Estimated by a model fitted to DFT

| compound | symmetry | system | method | remark | result |
|---|---|---|---|---|---|
| rhombohedral perovskite LAO | - | (In_Al + W_Al) complex | surrogate HSE06 hybrid DFT | shallow levels aren't counted | E_CBM - E(2+/+) 1.89 eV |
| rhombohedral yttrium oxyfluoride | - | Hf interstitial migration, net charge +4 | ML-predicted HSE06 hybrid DFT | - | migration barrier 2.41 eV |
| hexagonal La2O3 | P-3m1 | Ge on La's site next to P on La's site | estimated HSE06 hybrid DFT | - | association energy for neutral pair from neutral constituents (isolated defects minus complex) 1.39 eV |
| IGZO | No. 10 | (Zr_In + Fe_i) complex, atomically ordered alloy | ML-HSE06 hybrid DFT | - | association energy for Zr_In^• + Fe_i^× → (Zr_In-Fe_i)^• (isolated defects minus complex) 0.1 eV |
| tetragonal stannous oxide | - | Mg interstitial migration, doubly positive | ML-estimated r2SCAN meta-GGA | - | migration barrier 0.68 eV |
| TiO2 | P42/mnm | H migration by the interstitial mechanism, rutile, charge -1 | surrogate r2SCAN meta-GGA | - | migration barrier 0.85 eV |
| zinc-blende ZnTe | - | N interstitial migration, doubly negative | ML-r2SCAN meta-GGA | - | migration barrier 1.15 eV |
| alpha-aluminum oxide | - | (V_O + Ni_i) complex | estimated HSE06 hybrid DFT | - | association energy for V_O^•• + Ni_i^• → (V_O-Ni_i)^••• (isolated defects minus complex) -0.29 eV |
| monoclinic zirconium dioxide | - | (Ti_Zr + Cu_i) complex | ML-HSE06 hybrid DFT | - | association energy for Ti_Zr′ + Cu_i^× → (Ti_Zr-Cu_i)′ (isolated defects minus complex) 0.7 eV |
| monoclinic hafnia | No. 14 | (La_Hf + Co_i) complex | surrogate HSE06 hybrid DFT | - | association energy for La_Hf′ + Co_i′ → (La_Hf-Co_i)′′ (isolated defects minus complex) 0.19 eV |
| tetragonal STO | - | (F_O + K_i) complex | ML-HSE06 hybrid DFT | - | association energy for F_O^• + K_i^• → (F_O-K_i)^•• (isolated defects minus complex) -0.08 eV |
| h-boron nitride | - | (Ca_B + Nb_B) complex | ML-estimated HSE06 hybrid DFT | shallow levels aren't counted | E(0/-) - E_VBM 3.66 eV |
| zinc-blende ZnS | No. 216 | (Mn_Zn + S_i) complex | ML-estimated HSE06 hybrid DFT | - | association energy for Mn_Zn′ + S_i^× → (Mn_Zn-S_i)′ (isolated defects minus complex) 0.87 eV |
| diamond-cubic Ge | Fd-3m | S on Ge's site next to interstitial Be | ML-HSE06 hybrid DFT | - | association energy for S_Ge^× + Be_i^× → (S_Ge-Be_i)^× (isolated defects minus complex) 1.43 eV |
| zinc-blende boron arsenide | - | Ru interstitial migration, net charge 0 | ML-predicted HSE06 hybrid DFT | - | migration barrier 1.79 eV |
| 4H-silicon carbide | - | (C_i + Mn_i) complex | estimated HSE06 hybrid DFT | shallow levels aren't counted | E_CBM - E(0/-) 0.64 eV |
| molybdenite (molybdenum disulphide) | No. 194 | (Si_Mo + Ti_Mo) complex | ML-predicted HSE06 hybrid DFT | - | association energy for Fermi energy at the conduction band edge (isolated defects minus complex) -1.21 eV |
| Cu2O | Pn-3m | S on O's site next to interstitial C | surrogate HSE06 hybrid DFT | shallow levels aren't counted | E(2+/+) - E_VBM 0.53 eV |
| zinc-blende ZnSe | - | Co interstitial migration, doubly positive | ML-r2SCAN meta-GGA | - | migration barrier 0.43 eV |
| wurtzite aluminum nitride | - | diffusion of Al-site Li via Al vacancies, net charge -5 | ML-r2SCAN meta-GGA | - | migration barrier 2.11 eV |
| WS2 | P63/mmc | vanadium migration by the interstitial mechanism, bulk 2H, charge +2 | ML-estimated r2SCAN meta-GGA | - | migration barrier 1.28 eV |
| zinc-blende gallium(III) phosphide | No. 216 | (Be_i + Na_i) complex | ML-estimated HSE06 hybrid DFT | shallow levels aren't counted | E(3+/+) - E_VBM 0.75 eV |
| 2H-WSe2 | P63/mmc | Mo on W's site next to Na on W's site | estimated HSE06 hybrid DFT | - | association energy for neutral pair from neutral constituents (isolated defects minus complex) 0.14 eV |
| cubic Sc2O3 | Ia-3 | Te on O's site next to a vacancy of O | ML-predicted HSE06 hybrid DFT | - | association energy for neutral pair from neutral constituents (isolated defects minus complex) 0.89 eV |